# Surrogate-model predictions for known or invented materials (not calculations)

ML-r2SCAN gives PdFe₃W₂ in R3̄m a K0 of 221 GPa. ML-r2SCAN predicts that Ti₂HfO₆ in Pmmm has a K0 of 225 GPa.